Provenance: each value below was estimated by a machine-learned model emulating the named method, and none was calculated or measured. Some random noise has been added.

The ML-predicted HSE06 value of the binding energy (separated minus paired, all defects neutral) for Na on the Ge sublattice and Ag at an interstitial site in adjacent positions in the GeO2 (P42/mnm) lattice is 5.9 eV.
For reference, the ML-predicted HSE06 binding energy (cost of moving the two defects far apart, all species neutral) for Cd occupying one B site with a single Ti atom replacing B as its nearest neighbour in cubic BN is about 3.7 eV.
Modelling one Li atom in an interstitial position as a nearest neighbour of Cr at a site normally held by C in diamond (remark: all defects neutral) with ML-predicted HSE06, one finds that the binding energy is 3.5 eV.
ML-predicted HSE06 pair binding strength (energy by which the neutral pair lies below its separate neutral constituents) for the 1NN complex of the V_Si defect with interstitial Li in SiGe, ordered as zinc blende (the real alloy is random): about 1.84 eV.
ML-predicted r2SCAN | the Al-on-Si substitution at the buried interface of amorphous Zn0.7Zr0.3O1.3-covered Si(001) (remark: an idealized interface; a learned potential made the glass) | interface segregation energy (referenced to the dopant inside the semiconductor, negative if the best interface site attracts it) | about -1.1 eV
Q: What is the ML-predicted HSE06 pair dissociation energy (energy needed to split the neutral pair into isolated neutral defects) for Y at a site normally held by Si paired with the F_i defect at nearest-neighbour distance in SiGe (F-43m)? A: 1.9 eV.
For the Nb(110)/Ti-ended 211 MAX-type Ti2AlN(0001) boundary decorated with C impurities at 2.6e14 cm⁻² (remark: this method has passed no lab check, and failed one on pairs that react), the ML-predicted r2SCAN+rVV10 relaxed interfacial work of separation is 5.3 J/m2.
Next is one B atom in an interstitial position at the interface of CaGe on Si(001) (remark: an idealized interface), where ML-predicted r2SCAN puts the minimum segregation energy (interface minus semiconductor interior, at the most favourable site) at -3.0 eV.
The predicted relaxed work of separation (cost per unit area of detaching the film, with the impurity on the more favourable face) for the Cu(001)/Pd2Si(11-21) (Fe2P structure) interface with 13.2 B atoms per square nanometre (remark: not checked against measurements), using ML-predicted r2SCAN, is 1.68 J/m².
According to ML-predicted HSE06, the sequential binding energy (energy with which the preformed neutral cluster holds one further neutral interstitial) for the H_i defect held at a dopant-vacancy complex of composition Ge4V in silicon equals 2.3 eV.
Modelling an interstitial Na atom next to interstitial Ta in SiGe (F-43m) (remark: all defects neutral) with ML-predicted HSE06, one finds that the pair binding energy is about 1.0 eV.
